Values estimated by a neural network:

At the ML-DFT (r2SCAN) level, MgAg2TeS2 (Cmmm) shows a square root of the mean-square Fermi velocity of 6.05 ×10⁵ m/s. According to ML-DFT (r2SCAN), La7 Y2 (P6̄2m) has a square root of the mean-square Fermi velocity of 2.46 ×10⁵ m/s. According to ML-DFT (r2SCAN), Ge1 Na1 Pd1 (P4/mbm) has a square root of the mean-square Fermi velocity of 6.42 ×10⁵ m/s. According to ML-DFT (r2SCAN), La11 Mg9 Ni4 (Cmmm) has a square root of the mean-square Fermi velocity of 2.32 ×10⁵ m/s. At the ML-DFT (r2SCAN) level, Sc2Pt4Mn (C2/m) shows a square root of the mean-square Fermi velocity of 4.30 ×10⁵ m/s. According to ML-DFT (r2SCAN), Au6 Hf1 Zn2 (I4/mmm) has a square root of the mean-square Fermi velocity of 7.48 ×10⁵ m/s. According to ML-DFT (r2SCAN), La2 Ni12 P7 (P6̄) has a square root of the mean-square Fermi velocity of 1.85 ×10⁵ m/s. At the ML-DFT (r2SCAN) level, Ca8 Cu1 Ir2 (Cm) shows a square root of the mean-square Fermi velocity of 3.29 ×10⁵ m/s. At the ML-r²SCAN+rVV10 level, Ca2 Sb4 Sr1 (P4̄m2) shows a square root of the mean-square Fermi velocity of 5.21 ×10⁵ m/s. At the ML-DFT (r2SCAN) level, Al12 Au6 Ga1 (R3̄) shows a square root of the mean-square Fermi velocity of 7.73 ×10⁵ m/s. At the ML-DFT (r2SCAN) level, Ga3 La1 Ni1 Sc3 (P3̄m1) shows a square root of the mean-square Fermi velocity of 2.76 ×10⁵ m/s. According to ML-DFT (r2SCAN), Au1 Hf4 N2 P1 (P6̄m2) has a square root of the mean-square Fermi velocity of 4.91 ×10⁵ m/s. At the ML-DFT (r2SCAN) level, Ba3Ir2Zn (Cmmm) shows a square root of the mean-square Fermi velocity of 4.39 ×10⁵ m/s. According to ML-DFT (r2SCAN), niobium indium carbide (R3̄m) has a square root of the mean-square Fermi velocity of 4.99 ×10⁵ m/s. According to ML-DFT (r2SCAN), Ga1 Ni3 Se5 Sr1 (P4̄) has a square root of the mean-square Fermi velocity of 1.39 ×10⁵ m/s. At the ML-DFT (r2SCAN) level, Ca1 Mg1 Pt1 Sc2 (P4/mmm) shows a square root of the mean-square Fermi velocity of 3.41 ×10⁵ m/s. At the ML-DFT (r2SCAN) level, Ba1 Co1 S2 (P4/nmm) shows a square root of the mean-square Fermi velocity of 2.94 ×10⁵ m/s. At the ML-DFT (r2SCAN) level, Cu5 Fe3 (R3̄m) shows a square root of the mean-square Fermi velocity of 6.04 ×10⁵ m/s. At the ML-DFT (r2SCAN) level, Ca2AgSi3 (Fddd) shows a square root of the mean-square Fermi velocity of 4.12 ×10⁵ m/s. At the ML-DFT (r2SCAN) level, Al1 Ba2 Ge11 Mn4 Sn1 (R3) shows a square root of the mean-square Fermi velocity of 2.83 ×10⁵ m/s. At the ML-r²SCAN+rVV10 level, Ag1 As3 Ni3 (Pmmn) shows a square root of the mean-square Fermi velocity of 4.83 ×10⁵ m/s. At the ML-DFT (r2SCAN) level, Fe5 Pd1 V6 (Immm) shows a square root of the mean-square Fermi velocity of 3.02 ×10⁵ m/s. At the ML-DFT (r2SCAN) level, Cu9Si6GePdRh (F-43m) shows a square root of the mean-square Fermi velocity of 6.73 ×10⁵ m/s. At the ML-DFT (r2SCAN) level, In6 Li1 Zr1 (P4/mmm) shows a square root of the mean-square Fermi velocity of 7.60 ×10⁵ m/s.